an ML model of a dielectric-dependent hybrid + SOC gives the YScO3/SrSnO3 heterojunction, strained to GdScO3 (001) (remark: this method failed a lab check) a conduction band offset (SrSnO3 relative to YScO3) of -2.99 eV.
an ML model of a dielectric-dependent hybrid + SOC gives LaScO3/KTaO3 on AgSbO3(001) (remark: this method failed a lab check) a conduction band offset (KTaO3 relative to LaScO3) of -2.63 eV.
an ML model of a dielectric-dependent hybrid + SOC predicts that the BaSnO3/YInO3 heterojunction, strained to Sr0.5Pb0.5ZrO3 (001) (remark: this method failed a lab check) has a conduction band offset (YInO3 relative to BaSnO3) of 2.08 eV.
an ML model of a dielectric-dependent hybrid + SOC gives BaTiO3/LaScO3 on Sr0.5Pb0.5HfO3(001) (remark: this method failed a lab check) a conduction band offset (LaScO3 relative to BaTiO3) of 2.71 eV.